ML estimates for materials that may not exist

Rb15SrCa2F21 (Amm2) by ML-HSE06 -> estimated band gap Eg 7.43 eV
Ca3LaP3 (P213) by ML-HSE06 -> estimated band gap Eg 1.84 eV
ZnSiBiAsSe4 (Imm2) by ML-HSE06+D3 -> estimated band gap Eg 1.06 eV
Mg2Sn3O8 (P4332) by ML-G0W0 with spin-orbit coupling -> estimated band gap Eg 5.10 eV
In2Sn7GeSe16 (Pm) by ML-HSE06+D3 -> estimated band gap Eg 0.24 eV
Sr7Si2Te6SeS4 (P-1) by ML-HSE06 -> estimated band gap Eg 2.33 eV
Mg3GaGe2N3 (P-3m1) by ML-HSE06 -> estimated band gap Eg 0.00 eV
RbCaLaCl6 (P-31c) by ML-HSE06 -> estimated band gap Eg 6.77 eV
Na2(NH3)2B12H12 (P-3m1) by ML-HSE06 -> estimated band gap Eg 6.63 eV
Ba3AlBi3 (Cmce) by ML-HSE06 -> estimated band gap Eg 0.77 eV
CdBe3Se4 (P3m1) by ML-HSE06 -> estimated band gap Eg 2.69 eV
BiYSe3 (P21/m) by ML-HSE06 -> estimated band gap Eg 1.82 eV